Estimates for ideal, clean interfaces

* Ta₃B₂ (110) [P4/mbm]/CsPbBr₃ (010) [Pnma] stack: ML-estimated r2SCAN+rVV10 (remark: this method failed a lab check: work of separation) work of separation 1.76 J/m²
* MoS₂ (0001) [P6₃/mmc]/K₃Bi (101̄0) [P6₃/mmc] stack: ML-estimated r2SCAN+rVV10 work of separation 0.35 J/m²
* P21/c SrBiO3(011) on Pnma TcP3(100): ML-estimated r2SCAN+rVV10 work of separation 1.73 J/m²
* PtSn₂ (110) [Fm3̄m]/Sm₂O₂S (011̄1) [P3̄m1] stack: ML-estimated r2SCAN+rVV10 (remark: this method failed a lab check: work of separation) work of separation 0.58 J/m²